Estimates for ideal, clean interfaces

ML-estimated r2SCAN+rVV10 run on Ta(110) [Im3̄m]/Cu₂O(110) [Pn3̄m] junction (remark: this method failed a lab check: work of separation) finished: work of separation = 3.27 J m⁻²
ML-estimated r2SCAN+rVV10 run on MoN(112̄0) [P6₃mc]/ZrS₃(001) [P2₁/m] junction (remark: this method failed a lab check: work of separation) finished: work of separation = 1.21 J m⁻²
ML-estimated r2SCAN+rVV10 run on I41/amd Mo2N(001) on P4/mmm SrNb4O6(001) finished: work of separation = 2.73 J m⁻²
ML-estimated r2SCAN+rVV10 run on Ga(111) [Cmce]/NbN(101̄0) [P6̄m2] junction finished: work of separation = 1.59 J m⁻²